# Approximate values from a learned model for real and hypothetical materials (not first-principles results)

Q: What does ML-r2SCAN+U give for CuCoAs4S12 (No. 1)?
A: The effective mass (holes) is 2.8 m₀.